Formula	Symmetry	Method	Poisson ratio
La6Au2S	I4/mmm	ML-r²SCAN	0.33
SrBeAl2Sn	Imm2	ML-r²SCAN	0.23
HfMn6Sn6	P6/mmm	ML-r²SCAN	0.20
La3MoMn2	P4/mmm	ML-r²SCAN	0.28
Ca3Pu2Ga5Ni12Rh8	R-3m	ML-r²SCAN	0.32
Sr2In4Pd6Pt5	P-42m	ML-r²SCAN	0.35
Y4Ti2ZnCu4SnS14	P-4	ML-r²SCAN	0.33
NiRh2F12	P-1	ML-r²SCAN+U	0.23
Zr3AlNi15Ge2Au8	P-6	ML-r²SCAN	0.36
LaAl11V5Mo2	P4/mmm	ML-r²SCAN	0.23
CaNiIrSi2	I-4m2	ML-r²SCAN	0.26
Sr2BiPdO6	C2/m	ML-r²SCAN	0.36